Surrogate-model predictions

Crystal, Space group, System, Method, Remark, Result
wurtzite AlN, P63mc, Fe on Al's site next to interstitial Li, ML-predicted HSE06, -, binding energy (positive if they attract) (between neutral defects) 3.28 eV
diamond cubic Si, Fd-3m, one Ag atom in place of a host Si atom with B occupying one Si site as its nearest neighbour, ML-predicted HSE06, shallow levels aren't counted, +1/0 level relative to the VBM 0.08 eV
CdTe, F-43m, "0 state of O substituting Te and migrating via a Te vacancy, zinc-blende", surrogate r2SCAN, -, activation energy for migration 1.71 eV
alpha-Al2O3, R-3c, Sn on the Al site beside Cl at an O site, ML-HSE06, shallow levels aren't counted, energy of the 0/-2 transition above the valence band top 7.75 eV
InGaZnO4, P2/m, "Li substituting for Ga next to a Na_In substitution, an ordered alloy", ML-predicted HSE06, -, binding energy (positive if they attract) (Li_Ga(0) + Na_In(0) → Li_Ga–Na_In(0)) 1.14 eV
wurtzite ZnO, -, nearest-neighbour configuration of one Cu atom in place of a host Zn atom and substitutional C on the O site, surrogate HSE06, -, binding energy (positive if they attract) (C_O(+3) + Cu_Zn(0) → C_O–Cu_Zn(+3)) 1.47 eV
bixbyite In2O3, -, F_i-N_i pair, ML-estimated HSE06, -, charge-conserving binding energy for F_i(-1) + N_i(-1) → F_i–N_i(-2) 0.04 eV
β-Si3N4, -, "Y(i), q = +3", estimated r2SCAN, -, kinetic barrier to long-range diffusion 0.32 eV
bixbyite Sc2O3, -, "Sr_Sc with a neighbouring V_Sc, q = -4", surrogate r2SCAN, -, migration barrier 2.66 eV
4H-SiC, -, substitutional Sb on the Si site in the first coordination shell of Ag on the C sublattice, ML-estimated HSE06, shallow levels aren't counted, location of ε(-1/-2) above the valence band edge 2.22 eV
monoclinic Ga2O3, -, Re_Ga substitution paired with a Ti_Ga substitution, ML-HSE06, -, binding energy of the complex formed via Re_Ga(+3) + Ti_Ga(+1) → Re_Ga–Ti_Ga(+4) -1.04 eV
2H-MoS2, P63/mmc, Be in place of one Mo atom next to Cl on the S site, surrogate HSE06, shallow levels aren't counted, "-1/-2 level, VBM-referenced 0.87 eV"
rhombohedral LaAlO3, -, C in place of one O atom paired with Cu in place of one La atom, ML-predicted HSE06, -, association energy for C_O(+4) + Cu_La(-2) → C_O–Cu_La(+2) 3.43 eV
TaC, Fm-3m, "vacancy-mediated Al_C (V_C partner), rock-salt", surrogate r2SCAN, -, activation energy for migration 4.14 eV
"In0.5Ga0.5As, with In and Ga in alternate (001) planes (the real alloy is mostly random)", -, Sr occupying one In site as a nearest neighbour of a single O interstitial, surrogate HSE06, -, charge-neutral pair binding energy 0.26 eV
bulk 2H-WSe2, -, C on Se's site next to interstitial Co, ML-estimated HSE06, -, charge-neutral pair binding energy 1.68 eV
fluorite CeO2, -, Cu on Ce's site next to interstitial Ni, ML-estimated HSE06, -, fixed-charge binding energy for Cu_Ce(-2) + Ni_i(+2) → Cu_Ce–Ni_i(0) 2.04 eV
zinc-blende InP, -, F substituting for P as a nearest neighbour of a single Cl atom replacing P, estimated HSE06, -, binding energy when E_F lies at the valence band's top -0.79 eV
monoclinic HfO2, -, Li at a site normally held by Hf with C occupying one O site as its nearest neighbour, ML-HSE06, shallow levels aren't counted, transition level above valence band (+5/+3) 1.29 eV
cubic Y2O3, Ia-3, nearest-neighbour pair of a single Ni interstitial and one As atom in place of a host O atom, ML-HSE06, -, binding energy (positive if they attract) (As_O(-1) + Ni_i(-1) → As_O–Ni_i(-2)) 0.48 eV
fcc Cu, -, Sb_Cu–V_Cu pair, ML-r2SCAN, -, rate-limiting migration barrier 0.85 eV
orthorhombic YF3, -, Ca atom at an interstitial site in charge state +2, ML-estimated r2SCAN, -, rate-limiting migration barrier 1.58 eV
rutile SnO2, P42/mnm, nearest-neighbour configuration of Be occupying one Sn site and the Sn interstitial, ML-HSE06, -, Fermi-level-dependent binding energy at the conduction band's bottom 3.8 eV
zinc-blende BAs, -, first-neighbour pair formed by one Lu atom in place of a host B atom and a single F atom replacing As, ML-predicted HSE06, shallow levels aren't counted, "+1/0 level, VBM-referenced 0.67 eV"